Surrogate-model predictions for known or invented materials:

## tetragonal Zn$_{2}$SiS$_{2}$ [P4$_{2}$/nmc]
ML-r2SCAN + SOC results
spin-splitting strength α in the conduction band: 0.000 eV Å

## hexagonal KLiBeF$_{4}$ [P6$_{3}$]
ML-r2SCAN + SOC results
spin-splitting strength α in the conduction band: 0.059 eV Å

## cubic La$_{2}$BeSiO$_{6}$ [Fm$\bar{3}$m]
ML-r2SCAN + SOC results
spin-splitting strength α in the conduction band: 0.000 eV Å

## orthorhombic NdFeH$_{6}$ [P2$_{1}$2$_{1}$2]
ML-r2SCAN + SOC results
spin-splitting strength α in the conduction band: 0.100 eV Å

## monoclinic Ag$_{2}$MoO$_{2}$Cl$_{4}$ [P2/c]
ML-r2SCAN + SOC results
spin-splitting strength α in the conduction band: 0.000 eV Å

## monoclinic H$_{34}$C$_{34}$Se$_{3}$S$_{3}$F$_{2}$ [Cm]
ML-r2SCAN + SOC results
spin-splitting strength α in the conduction band: 0.075 eV Å

## double perovskite Ca$_{3}$TeO$_{6}$
ML-r2SCAN + SOC results
spin-splitting strength α in the conduction band: 0.000 eV Å

## monoclinic Ir$_{3}$Si$_{5}$ [P2$_{1}$/c]
ML-r2SCAN + SOC results
spin-splitting strength α in the conduction band: 0.000 eV Å